Estimated by a model fitted to DFT

When a hexagonal Nb<sub>2</sub>GaC(0001)/rhombohedral LaCuO<sub>3</sub>(10-14) junction is calculated with ML-predicted r²SCAN+rVV10, the ideal work of separation (W<sub>sep</sub>) is 6.27 J m-2. When a cubic Fe(110)/tetragonal W<sub>5</sub>Si<sub>3</sub>(110) junction is calculated with ML-predicted r²SCAN+rVV10, the ideal work of separation (W<sub>sep</sub>) is 4.67 J m-2. When Nb(110) on Nb-ended Nb2AlC(0001) (211 MAX structure) is calculated with ML-predicted r²SCAN+rVV10 (remark: this method has passed no lab check, and failed one on pairs that react), the separation work is 5.11 J m-2. When a perovskite Ti<sub>3</sub>AlC(100)/CsCl-type SmRh(100) junction is calculated with ML-predicted r²SCAN+rVV10, the ideal work of separation (W<sub>sep</sub>) is 4.16 J m-2. When the Mo<sub>2</sub>C(110) (ζ-Fe2N structure)/K(110) interface is calculated with ML-predicted r²SCAN+rVV10 (remark: this method has passed no lab check, and failed one on pairs that react), the separation work is 1.06 J m-2. We ran ML-predicted r²SCAN+rVV10 on a tetragonal Ta<sub>2</sub>Ni(211)/tetragonal Sn(101) junction and found that its ideal work of separation (W<sub>sep</sub>) is 3.23 J m-2. We ran ML-predicted r²SCAN+rVV10 on Pm-3m YbPd(111) on P6/mmm NbAu2(10-10) and found that its ideal work of separation (W<sub>sep</sub>) is 3.2 J m-2. We ran ML-predicted r²SCAN+rVV10 on a trigonal Ge<sub>2</sub>Sb<sub>2</sub>Te<sub>5</sub>(0001)/trigonal Hf<sub>2</sub>N<sub>2</sub>S(0001) junction and found that its ideal work of separation (W<sub>sep</sub>) is 0.33 J m-2. When a monoclinic Sr<sub>2</sub>B<sub>2</sub>O<sub>5</sub>(001)/rhombohedral RbIO<sub>3</sub>(11-20) junction is calculated with ML-predicted r²SCAN+rVV10, the ideal work of separation (W<sub>sep</sub>) is 0.62 J m-2. We ran ML-predicted r²SCAN+rVV10 on an orthorhombic RuB<sub>2</sub>(110)/cubic YZn(100) junction and found that its ideal work of separation (W<sub>sep</sub>) is 3.53 J m-2. When a tetragonal RbAlF<sub>4</sub>(001)/hexagonal AlN(10-10) junction is calculated with ML-predicted r²SCAN+rVV10, the ideal work of separation (W<sub>sep</sub>) is 0.27 J m-2. When Fm-3m HoS(100) on Pm-3m ScRh3(111) is calculated with ML-predicted r²SCAN+rVV10, the ideal work of separation (W<sub>sep</sub>) is 2.47 J m-2. When P42/mnm IrO2(110) on P-62m Pt2Ge(10-10) is calculated with ML-predicted r²SCAN+rVV10, the ideal work of separation (W<sub>sep</sub>) is 2.18 J m-2. When a hexagonal Ru(10-11)/tetragonal Hf<sub>5</sub>Te<sub>4</sub>(100) junction is calculated with ML-predicted r²SCAN+rVV10, the ideal work of separation (W<sub>sep</sub>) is 2.91 J m-2. We ran ML-predicted r²SCAN+rVV10 on the SrHfO<sub>3</sub>(001) (orthorhombic perovskite structure)/Fe(110) interface (remark: this method failed a lab check: a work of adhesion's change between two substrates) and found that its separation work is 1.7 J m-2. We ran ML-predicted r²SCAN+rVV10 on an orthorhombic IrSi(010)/cubic YMg(111) junction and found that its ideal work of separation (W<sub>sep</sub>) is 3.31 J m-2. When Pnnm CuSe2(010) on Fm-3m Cu(100) is calculated with ML-predicted r²SCAN+rVV10, the ideal work of separation (W<sub>sep</sub>) is 1.64 J m-2. When a trigonal Co<sub>2</sub>AlSi<sub>2</sub>(01-11)/antifluorite K<sub>2</sub>Te(111) junction is calculated with ML-predicted r²SCAN+rVV10 (remark: this method failed a lab check: work of separation), the ideal work of separation (W<sub>sep</sub>) is 0.44 J m-2. We ran ML-predicted r²SCAN+rVV10 on a tetragonal Si<sub>3</sub>Ge(112) [diamond structure (110)]/cubic KBr(110) junction and found that its ideal work of separation (W<sub>sep</sub>) is 0.38 J m-2. We ran ML-predicted r²SCAN+rVV10 on Cmcm LaRh(111) on Fm-3m Cu(100) and found that its ideal work of separation (W<sub>sep</sub>) is 2.46 J m-2. When a cubic V<sub>3</sub>Si(111)/rhombohedral SrSn<sub>2</sub>As<sub>2</sub>(0001) junction is calculated with ML-predicted r²SCAN+rVV10, the ideal work of separation (W<sub>sep</sub>) is 2 J m-2. When an α-CdP<sub>2</sub>(100)/α-SnWO<sub>4</sub>(010) junction is calculated with ML-predicted r²SCAN+rVV10, the ideal work of separation (W<sub>sep</sub>) is 0.68 J m-2. We ran ML-predicted r²SCAN+rVV10 on a hexagonal Pd<sub>2</sub>Si(0001)/tetragonal WSi<sub>2</sub>(101) junction and found that its ideal work of separation (W<sub>sep</sub>) is 3.14 J m-2. When Pnma Nb2C(201) on Pm-3m LaSn3(100) is calculated with ML-predicted r²SCAN+rVV10, the ideal work of separation (W<sub>sep</sub>) is 2.74 J m-2.